Task: estimate the ML-r2SCAN+rVV10 result for In1 Pd3 Sb8 (#148).
Answer: imaginary dielectric function ε2 (interband only) at 1 eV 36.5

Task: estimate the ML-r2SCAN meta-GGA result for Al1 Hf1 Mg1 Zn1 (#99).
Answer: imaginary dielectric function ε2 (interband only) at 1 eV 33.1

Q: What does ML-r2SCAN+rVV10 give for Ag3 Ba2 Bi4 Sc1 (#8)?
A: The imaginary dielectric function ε2 (interband only) at 1 eV is 10.5.

Task: estimate the ML-r2SCAN meta-GGA result for La1 Mn1 Ni1 P2 (#10).
Answer: imaginary dielectric function ε2 (interband only) at 1 eV 24.4

Task: estimate the ML-r2SCAN meta-GGA result for Ba3 Ru4 (#148).
Answer: imaginary dielectric function ε2 (interband only) at 1 eV 24.7

Q: What does ML-r2SCAN+rVV10 give for Y3PtS (P21/m)?
A: The imaginary dielectric function ε2 (interband only) at 1 eV is 27.3.

Task: estimate the ML-r2SCAN meta-GGA result for Ag1 S1 Ti2 (#160).
Answer: imaginary dielectric function ε2 (interband only) at 1 eV 36.9

Task: estimate the ML-r2SCAN meta-GGA result for Ir2 Nb1 Ni2 Ta2 Zn1 (#139).
Answer: imaginary dielectric function ε2 (interband only) at 1 eV 39.3

Task: estimate the ML-r2SCAN meta-GGA result for Bi1 Ga1 Ni2 (#166).
Answer: imaginary dielectric function ε2 (interband only) at 1 eV 28.6

Q: What does ML-r2SCAN meta-GGA give for EuIr5In (R-3m)?
A: The imaginary dielectric function ε2 (interband only) at 1 eV is 53.6.

Q: What does ML-r2SCAN meta-GGA give for CaRh2In (Fm-3m)?
A: The imaginary dielectric function ε2 (interband only) at 1 eV is 26.3.

Q: What does ML-r2SCAN meta-GGA give for Mn1 N1 Y1 (#74)?
A: The imaginary dielectric function ε2 (interband only) at 1 eV is 16.8.

Task: estimate the ML-r2SCAN meta-GGA result for Ba1 Pt1 Si4 (#33).
Answer: imaginary dielectric function ε2 (interband only) at 1 eV 23.1

Q: What does ML-r2SCAN meta-GGA give for Co8 Fe12 Mo3 (#227)?
A: The imaginary dielectric function ε2 (interband only) at 1 eV is 47.6.

Task: estimate the ML-r2SCAN meta-GGA result for Ag3 Al3 Mg1 Pd12 Pt5 (#11).
Answer: imaginary dielectric function ε2 (interband only) at 1 eV 41.5

Q: What does ML-r2SCAN meta-GGA give for Au1 Fe1 Ta1 Ti1 (#216)?
A: The imaginary dielectric function ε2 (interband only) at 1 eV is 42.0.

Q: What does ML-r2SCAN meta-GGA give for Sn1 Te1 Ti4 V2 (#187)?
A: The imaginary dielectric function ε2 (interband only) at 1 eV is 33.4.

Task: estimate the ML-r2SCAN meta-GGA result for Ag1 Ca6 Cs5 (#65).
Answer: imaginary dielectric function ε2 (interband only) at 1 eV 18.2

Task: estimate the ML-r2SCAN meta-GGA result for C1 N1 Ti2 (#123).
Answer: imaginary dielectric function ε2 (interband only) at 1 eV 8.6

Task: estimate the ML-r2SCAN meta-GGA result for Rh4 Sn1 Sr5 (#123).
Answer: imaginary dielectric function ε2 (interband only) at 1 eV 28.9

Q: What does ML-r2SCAN+rVV10 give for SrYSnBi7 (P3m1)?
A: The imaginary dielectric function ε2 (interband only) at 1 eV is 55.0.

Q: What does ML-r2SCAN meta-GGA give for La2Ti2RhIr2B4 (Fmmm)?
A: The imaginary dielectric function ε2 (interband only) at 1 eV is 25.8.

Q: What does ML-r2SCAN meta-GGA give for Mg2Ti2Zn4Co8Ge (Fmmm)?
A: The imaginary dielectric function ε2 (interband only) at 1 eV is 31.6.

Q: What does ML-r2SCAN meta-GGA give for Ag1 Ir1 Pd4 W4 (#111)?
A: The imaginary dielectric function ε2 (interband only) at 1 eV is 49.9.

Task: estimate the ML-r2SCAN meta-GGA result for In5 Y2 (#65).
Answer: imaginary dielectric function ε2 (interband only) at 1 eV 45.7

Q: What does ML-r2SCAN meta-GGA give for Sc6Co2Ge (Immm)?
A: The imaginary dielectric function ε2 (interband only) at 1 eV is 35.1.

Task: estimate the ML-r2SCAN meta-GGA result for In6ZnGa (P4/mmm).
Answer: imaginary dielectric function ε2 (interband only) at 1 eV 50.3

Q: What does ML-r2SCAN meta-GGA give for Al3Zn32Ag8Pd (C2/m)?
A: The imaginary dielectric function ε2 (interband only) at 1 eV is 69.

Q: What does ML-r2SCAN meta-GGA give for In5 La1 Sc4 (#123)?
A: The imaginary dielectric function ε2 (interband only) at 1 eV is 39.4.

Task: estimate the ML-r2SCAN meta-GGA result for Al1 Co1 Ni1 Ru1 (#216).
Answer: imaginary dielectric function ε2 (interband only) at 1 eV 25.4

Task: estimate the ML-r2SCAN meta-GGA result for Ga1 Ni3 Sb7 Zr6 (#146).
Answer: imaginary dielectric function ε2 (interband only) at 1 eV 24.6

Q: What does ML-r2SCAN meta-GGA give for Ge1 Ni2 P1 Tb1 (#107)?
A: The imaginary dielectric function ε2 (interband only) at 1 eV is 20.4.